# Predictions of a model fitted to DFT for real and hypothetical materials (not first-principles results)

Zr₅Si₃/ZnO(0001̄) / ML-r2SCAN with HSE06 band edges (remark: this method failed a lab check) / electron injection barrier 0.09 eV
α-SnWO₄(010) contacted by fcc Ni(100) / ML-r2SCAN+rVV10 with HSE06 band edges (remark: this method failed a lab check) / electron injection barrier 0.28 eV
a-Nd₀.₇Ta₀.₃O₁.₈/monolayer MoTe₂ / ML-r2SCAN with hybrid band edges (remark: a learned potential made the glass; this method failed a lab check; 4f levels left out) / conduction band discontinuity ΔEc (positive if higher in the insulator) 2.64 eV
Yb2WO6 (P2/c), W vacancy / ML-HSE06 (remark: further charges may be stable) / (+/0) CTL above the VBM 1.30 eV
Sr2IrSbO6 (P21/c), (121) surface / ML-r²SCAN / VBM depth below vacuum 4.75 eV
AgSO₄ (C2/c) / ML-HSE06 / ion-clamped dielectric constant 4.45
PdSn4 on AlGaSb2(110) / ML-r²SCAN / interfacial energy σ 0.45 J m-2
RhAg₃Ga₂Se₆O₂₄ (Pmm2) / ML-r2SCAN+rVV10 / me* 0.60 m_0
amorphous Sr41Si29Al30 oxide / ML-r2SCAN with HSE06's shift (remark: a learned potential made the glass; this method failed a lab check) / estimated optical band gap (Tauc) 5.66 eV
Bi₂IrEu₆(010) (Immm) / ML-r2SCAN+rVV10 / surface energy 0.70 J m-2
Tb₄P₃(011̄8) (R3̄m) / ML-r2SCAN+rVV10 / surface energy 1.05 J m-2
V₃Ba₂O₈ (C2/m), Ba/V site exchange, charge: 0 / ML-r2SCAN+U / antisite pair formation energy (nearby sites) 3.74 eV